Formula; Space group; Case; Theory; Result
SnGe2Si; I-42d; -; ML-HSE06; ε_inf 15
ruthenium; P63/mmc; Au at infinite dilution; ML-r2SCAN; solution energy referenced to the solute's elemental chemical potential 1.5 eV
(1-12) Rh5Fe3Zn4Al3Be2Se21 surface; P-1; -; ML-r2SCAN; ionization potential (IP) 5.3 eV
GeSe(100)/ZrO2(100) [P42/mnm], fit 2; -; -; ML-r2SCAN+rVV10 with HSE06 band edges; valence band discontinuity ΔE_v (positive if higher in GeSe) 3.8 eV